Formula & Method & Remark & Electron Schottky barrier [eV] \\
\hline
La$_{2}$Sn$_{5}$ in contact with Si(110) & ML-r²SCAN with HSE06 band edges & this method failed a lab check & 0.65 \\